Surrogate-model predictions

ML-predicted HSE06 gives a nearest-neighbor pair of substitutional tungsten on the hafnium sublattice and tantalum on the hafnium site in monoclinic HfO2 (remark: shallow levels aren't counted) a -1/-2 ionization level above the VBM of 5.34 eV.